Estimated by a model fitted to DFT

crystal, case, theory, remark, result
monoclinic HfO2, C(O)-W(Hf) complex, ML-predicted HSE06, -, binding energy (positive if they attract) (C_O(-1) + W_Hf(+1) → C_O–W_Hf(0)) 2.81 eV
diamond (C), Cu(i)-F(i) complex, ML-predicted HSE06, shallow levels aren't counted, transition level above valence band (0/-1) 4.5 eV